Surrogate-model predictions

{"compound": "ferroelectric orthorhombic hafnium oxide", "system": "W_Hf–Mg_Hf complex", "method": "ML-predicted HSE", "binding energy E_b for Mg_Hf′′ + W_Hf′ ⇌ (Mg_Hf-W_Hf)′′′ (energy released on pairing) [eV]": -0.18}
{"compound": "β-silicon carbide", "system": "P_C–Mg_C complex", "method": "ML-HSE", "binding energy E_b for neutral pair from neutral constituents (energy released on pairing) [eV]": 1.47}